Estimated by a model fitted to DFT

| Compound | Space group | Case | Method | Remark | Result |
|---|---|---|---|---|---|
| c-Si | - | (Na_i–Te_Si) defect complex | surrogate HSE06 | shallow levels aren't counted | (2+/3+) level relative to the valence band maximum 0.23 eV |
| baddeleyite (ZrO2) | - | (Ge_Zr–As_Zr) defect complex | estimated HSE06 | shallow levels aren't counted | (3-/-) level relative to the valence band maximum 3.86 eV |
| tetragonal SrTiO3 | - | (F_i–Zn_Sr) defect complex | surrogate HSE06 | shallow levels aren't counted | (3-/-) level relative to the valence band maximum 3.34 eV |
| w-AlN | - | (Fe_i–C_i) defect complex | ML-estimated HSE06 | shallow levels aren't counted | (2+/3+) level relative to the valence band maximum 0.34 eV |
| bixbyite In2O3 | Ia-3, #206 | (Y_In–C_O) defect complex | estimated HSE06 | shallow levels aren't counted | (2+/4+) level relative to the valence band maximum 2.22 eV |
| monoclinic HfO2 | P21/c | P on Hf's site next to P on O's site | surrogate HSE06 | shallow levels aren't counted | (4-/2-) level relative to the valence band maximum 5.41 eV |
| cassiterite (SnO2) | - | (Nb_Sn–Mg_Sn) defect complex | ML-HSE06 | shallow levels aren't counted | (0/+) level relative to the valence band maximum 0.51 eV |
| C | Fd-3m | Al on C's site next to Bi on C's site | ML-estimated HSE06 | shallow levels aren't counted | (2-/-) level relative to the valence band maximum 4.81 eV |
| monoclinic InGaZnO4 | P2/m, #10 | (Li_Ga–Ca_Ga) defect complex, an ordered alloy | ML-HSE06 | shallow levels aren't counted | acceptor ionization energy (-/0) 1.05 eV |
| wurtzite GaN | P63mc, #186 | (Te_N–Br_N) defect complex | estimated HSE06 | shallow levels aren't counted | (+/3+) level relative to the valence band maximum 2.53 eV |
| zircon-type HfSiO4 | - | (Si_Hf–Ge_Hf) defect complex | surrogate HSE06 | shallow levels aren't counted | (+/2+) level relative to the valence band maximum 0.38 eV |
| α-quartz SiO2 | P3221, #154 | (N_i–Al_Si) defect complex | ML-estimated HSE06 | shallow levels aren't counted | (0/+) level relative to the valence band maximum 1.82 eV |
| 4H-SiC | P63mc | As on Si's site next to Bi on Si's site | ML-predicted HSE06 | shallow levels aren't counted | (0/2+) level relative to the valence band maximum 1.99 eV |
| beta-Si3N4 | P63/m | interstitial C next to interstitial O | estimated HSE06 | shallow levels aren't counted | acceptor ionization energy (-/0) 3.11 eV |
| diamond-cubic Ge | Fd-3m | Ba on Ge's site next to Be on Ge's site | estimated HSE06 | shallow levels aren't counted | (0/+) level relative to the valence band maximum 0.11 eV |
| θ-Al2O3 | C2/m, #12 | (Mn_i–H_i) defect complex | surrogate HSE06 | shallow levels aren't counted | (+/2+) level relative to the valence band maximum 3.18 eV |